Surrogate-model predictions

Pm-3m BaSnO3(100) on P-421m BaS3(100) was studied in estimated r2SCAN+rVV10, where its interfacial work of separation equals 1.08 J m-2. Ge(110) with a Po(100) overlayer was studied in estimated r2SCAN+rVV10 (remark: this method failed a lab check: work of separation), where its interfacial work of separation equals 0.92 J m-2. Within estimated r2SCAN+rVV10, YB2(11-20) with a ZrRu(110) overlayer is found to have an interfacial work of separation of 3.11 J m-2. Within estimated r2SCAN+rVV10, the W(110)/β-gallia-structured Al2O3(100) interface (remark: this method failed a lab check: a work of adhesion's change between two substrates) is found to have an interfacial work of separation of 0.78 J m-2.